Formula, Symmetry, Case, Method, Migration energy [eV]
Ca3BiO (calcium bismuth oxide), "Pm-3m, no. 221", "V(Ca) migration, ion charge: 2, path: the easiest", ML-HSE06 on a learned potential's paths, 0.78
ordered Hg0.5Zn0.5S, "R3m, no. 160", "sulfur diffusing interstitially, path: the easiest", ML-r²SCAN+rVV10 on a learned potential's paths, 0.32
gallium suboxide (Ga2O), "P-3m1, no. 164", "oxygen diffusing interstitially, path: the easiest", ML-r²SCAN on a learned potential's paths, 0.76
ZnRuO4, P2/c, "Zn migration by the interstitial mechanism, charge: 2, path: the easiest", ML-HSE06 on a learned potential's paths, 0.49
Au2ZrGa, Fm-3m, "Au migration by the interstitial mechanism, path: the easiest", ML-r²SCAN on a learned potential's paths, 0.09
Sc3ZrMn8, R3m, "Mn migration by the interstitial mechanism, path: the easiest", ML-r²SCAN on a learned potential's paths, 0.53
Ce2Hf2N3 (cerium hafnium nitride), "C2/m, no. 12", "nitrogen diffusing interstitially, path: the easiest", ML-r²SCAN on a learned potential's paths, 1.09
LiCa3CuO6 (lithium calcium copper oxide), "R-3c, no. 167", "copper diffusing interstitially, ion charge: 2, path: the easiest", ML-HSE06 on a learned potential's paths, 0.68
chalcopyrite magnesium germanium phosphide, -, "V(Mg) migration, ion charge: 2, path: the easiest", ML-r²SCAN on a learned potential's paths, 0.64
NiO, Fm-3m, "O migration by the vacancy mechanism, charge: -2, path: the easiest", ML-r²SCAN on a learned potential's paths, 2.66
Ba2TiO4, P21/c, "Ba migration by the vacancy mechanism, charge: 2, path: the easiest", ML-HSE06 on a learned potential's paths, 1.54
ScNi4Co, F-43m, "Ni migration by the vacancy mechanism, path: the easiest", ML-r²SCAN on a learned potential's paths, 0.92